Provenance: each value below was estimated by a machine-learned model emulating the named method, and none was calculated or measured. Some random noise has been added.

Within the ML-estimated r2SCAN approximation, the solute segregation energy (energy with the dopant at its preferred interface site less that with it in the semiconductor) for C occupying one Ge site at the buried interface of BaSi-covered Ge(111) (remark: an idealized interface) takes the value about -0.7 eV.
Within the ML-estimated HSE06 approximation, the interstitial-to-cluster binding energy for the complex formed when interstitial Co joins a monovacancy with one Ga substituted in its first shell in Si (Fd-3m) (remark: all defects neutral) takes the value 3.6 eV.
For the minimum segregation energy (interface minus semiconductor interior, at the most favourable site) of one Co atom in an interstitial position where Ru meets Si(110) (remark: an idealized interface), ML-estimated r2SCAN yields -3.1 eV.
Result for Au(001) bonded to TiSi(110) (FeB structure) with H at 0.31 monolayer coverage in between (remark: not checked against measurements), ML-estimated r2SCAN level, work of separation (relaxed, with the impurity staying on whichever surface gives the lower energy): 1.9 J/m².
Note on the TiB2/Si(111) heterointerface hosting the In-on-Si substitution (remark: an idealized interface): segregation energy (best interface site versus semiconductor bulk, negative values favour pile-up) with ML-estimated r2SCAN is -1.42 eV.
For a system consisting of the Pb(111)/Nb-ended NbB2(0001) (aluminium diboride structure) interface with 12.0 C atoms per square nanometre (remark: this method has passed no lab check, and failed one on pairs that react), the ML-estimated r2SCAN+rVV10 relaxed separation work is 1.4 J/m2.
Our ML-estimated HSE06 estimate of the total vacancy-dopant binding energy for a dopant-vacancy complex of composition B2As2V in Si (remark: all defects neutral) is 4.59 eV.
With ML-estimated r2SCAN, the interfacial segregation energy (energy at the preferred interface site, taking the semiconductor interior as zero) for one Zr atom in an interstitial position at the boundary between Ge(111) and a film of Sn (white tin) (remark: an idealized interface) is -2.1 eV.
For the defect in Si made by adding one W atom in an interstitial position to the vacancy-dopant cluster Zn3V (remark: all defects neutral), the binding energy of the added interstitial at the ML-estimated HSE06 level of theory is about 2.47 eV.
With the ML-estimated HSE06 functional, the pair stabilization energy (energy saved by combining two neutral defects into a neutral complex) for Li on the Ge sublattice with the Mo_Ge substitutional defect as its nearest neighbour in Ge (Fd-3m) works out to 1.6 eV.
For the neutral-pair binding energy of In at a site normally held by La with the O monovacancy as its nearest neighbour in hexagonal La2O3, ML-estimated HSE06 yields 1.3 eV.
